amorphous Te57Sr31Si12 oxynitride with 50% N
functional: ML-r²SCAN+rVV10
remark: a learned potential made the glass
formation energy: -1.25 eV atom⁻¹

Sn2Ge2MoO10 (Amm2)
functional: ML-HSE
predicted electronic band gap: 1.68 eV

Zr6ZnIn (P4/mmm)
functional: ML-r²SCAN
shear modulus G: 51 GPa

LiCuMn3Te4 (Pna21), Ni dopant on a Cu site
functional: ML-HSE
remark: further charges may be stable
charge-state transition level (0/−) referenced to the VBM: 1.55 eV